Provenance: each value below was estimated by a machine-learned model emulating the named method, and none was calculated or measured. Some random noise has been added.

Based on ML-HSE06, the pair binding energy for one Co atom in place of a host Ge atom directly beside Sn occupying one Si site in SiGe (remark: all defects neutral) is estimated at about 0.13 eV.
ML-r2SCAN | the interface between Pd(111) and tungsten carbide-type MoC(10-10) containing an amount of C equivalent to 1/4 ML (remark: not checked against measurements) | work of adhesion (energy per area to part the interface into relaxed surfaces, leaving the impurity where the energy is lower) | 2.7 J/m²
System: C substituting for Si at the CuAl2/Si(001) interface (remark: an idealized interface); functional: ML-r2SCAN; dopant segregation energy (positive if the dopant prefers the semiconductor interior to every interface site): -0.40 eV.
ML-HSE06 puts the neutral-state binding energy for a complex of the In_Ga substitutional defect and a single Se atom replacing P at nearest-neighbour separation in zinc-blende GaP at 0.48 eV.
At the ML-r2SCAN level, the bulk-to-interface transfer energy (dopant energy at the best interface site minus that in the semiconductor) for substitutional N at the buried interface of ErS-covered Si(111) (remark: an idealized interface) is -1.4 eV.
As for a single Zr interstitial held at the SbV complex in silicon, the incremental binding energy (separate cluster and interstitial minus the combined complex, all neutral) with ML-HSE06 comes out at 3.3 eV.
